Surrogate-model predictions

ML-predicted HSE06 gives a complex of interstitial manganese and an extra, interstitial oxygen atom in 2H-WS2 (remark: shallow levels aren't counted) a transition level above valence band (0/-1) of 1.31 eV.

ML-estimated r2SCAN predicts that vacancy-mediated Si_N (V_N partner) in TiN (rock-salt) has a migration barrier of 4.03 eV.

ML-predicted HSE06 predicts that the Be_Si-Bi_C pair in 4H-SiC has a fixed-charge binding energy (q = +1) of 3.13 eV.

ML-estimated HSE06 gives interstitial Co next to interstitial Cu in β-Ga2O3 in C2/m a binding energy (Fermi level at the host's own trapped hole's level) of -1.09 eV.

ML-estimated HSE06 gives a complex of one Ni atom in an interstitial position and the N monovacancy at nearest-neighbour separation in wurtzite GaN a Fermi-level-dependent binding energy at mid-gap of 0.69 eV.

ML-estimated HSE06 gives interstitial C next to interstitial Si in silicon (remark: shallow levels aren't counted) a +1/0 thermodynamic level below the CBM of 0.57 eV.

ML-HSE06 gives the N_C-Na_i pair in diamond a binding energy (positive if they attract) (between neutral defects) of 3.41 eV.

ML-predicted r2SCAN gives Au_i carrying total charge +1 in HfZrO4 in Pc (ordered ferroelectric) a migration barrier of 1.3 eV.